Read every value below as a machine-learned estimate of what the stated method would give, not as a calculation or measurement. Some random noise has been added.

Estimated HSE06 puts the binding energy Eb (> 0 is attractive) for neutral defects for the Zr(i)-Ti(i) complex in diamond cubic elemental silicon at 1.2 eV.
Going by estimated HSE06, the total cluster binding energy for a monovacancy with two Te and one Zn substituted in its first shell in silicon-I (remark: all defects neutral) should be 8.2 eV.
Estimated HSE06 binding energy E_b for neutral pair from neutral constituents (positive means attraction) for Ba on Ge's site next to interstitial C in zinc-blende SiGe (F-43m, an ordered alloy): 2.1 eV.
Turning to the defect in Ge made by adding vanadium at an interstitial site to a monovacancy with three In substituted in its first shell, the estimated HSE06 interstitial detachment energy (cost of moving the added interstitial far from the cluster, all species neutral) amounts to 2.03 eV.
System: a B–Mn defect pair (BGe–MnSi) in zinc-blende SiGe (F$\bar{4}$3m, modeled as an ordered alloy); functional: estimated HSE06; binding energy E$_b$ (neutral defects, isolated defects minus complex): about 0.45 eV.
Method: estimated HSE06; property: cluster binding energy (isolated neutral vacancy and dopants minus the neutral cluster); structure: a monovacancy with three N and one Te substituted in its first shell in silicon (Si); value: 10.7 eV.
The short answer is that the estimated HSE06 binding energy (positive if they attract) (between neutral defects) for a F_{i}-C_{i} pair in Ge is 2.09 eV.
Based on estimated HSE06, the binding energy (> 0 is attractive) for neutral pair from neutral constituents for the (La_Si + Pt_Si) complex in Si is estimated at 1.4 eV.
